Estimated by a model fitted to DFT

According to estimated r²SCAN+rVV10, Cu3Al(001) covered by TiRe(111) has an ideal work of separation of 3.98 J m⁻².
At the estimated r²SCAN+rVV10 level, ScB2(10-11) covered by LaMg(100) shows an ideal work of separation of 2.14 J m⁻².
At the estimated r²SCAN+rVV10 level, RbDyO2(10-14) covered by GaO2H(100) shows an ideal work of separation of 0.86 J m⁻².
At the estimated r²SCAN+rVV10 level, LaPb3(100) covered by TbTe(100) shows an ideal work of separation of 0.94 J m⁻².
At the estimated r²SCAN+rVV10 level, CuAu(101) on GaPO4(01−12) (berlinite structure) (remark: this method failed a lab check: a work of adhesion's change between two substrates) shows an ideal work of separation of 0.84 J m⁻².
According to estimated r²SCAN+rVV10, Pd(111) covered by LaSn3(100) has an ideal work of separation of 3.44 J m⁻².
According to estimated r²SCAN+rVV10, SrPd2(100) covered by Re(0001) has an ideal work of separation of 2.93 J m⁻².
According to estimated r²SCAN+rVV10, Fm-3m LaMg3(100) on Pbcn V2C(110) has an ideal work of separation of 2.7 J m⁻².
According to estimated r²SCAN+rVV10, Cu3TaS4(100) covered by La3TaO7(100) has an ideal work of separation of 1.26 J m⁻².
According to estimated r²SCAN+rVV10, Fm-3m CaF2(110) on Cmc21 Bi2GeO5(100) has an ideal work of separation of 0.89 J m⁻².
At the estimated r²SCAN+rVV10 level, Fm-3m Cu(111) on I4/m Zr5Te4(110) shows an ideal work of separation of 1.58 J m⁻².
At the estimated r²SCAN+rVV10 level, TiRe(110) covered by Nb3Pt(110) shows an ideal work of separation of 5.19 J m⁻².
At the estimated r²SCAN+rVV10 level, Bi2O3(010) covered by BiGaO3(001) shows an ideal work of separation of 0.55 J m⁻².
At the estimated r²SCAN+rVV10 level, monoclinic BiVO4(010) covered by NbC(100) (remark: this method failed a lab check: work of separation) shows an ideal work of separation of 1.25 J m⁻².
At the estimated r²SCAN+rVV10 level, ZrGe2(021) covered by LuS(100) shows an ideal work of separation of 1.5 J m⁻².
According to estimated r²SCAN+rVV10, I41/amd YSi2(103) on F-43m BP(110) (remark: this method failed a lab check: work of separation) has an ideal work of separation of 1.59 J m⁻².